ML estimates for real and hypothetical materials (not simulated directly).

ML-r²SCAN run on Cl2NiP (Cmcm) finished: non-SOC r2SCAN band gap = 0.46 eV
ML-r²SCAN shifted to the HSE06 gap run on trigonal UGdSrO₆ (P3̄1c, no. 163) finished: refractive index for 589 nm light polarised normal to the c axis = 2.10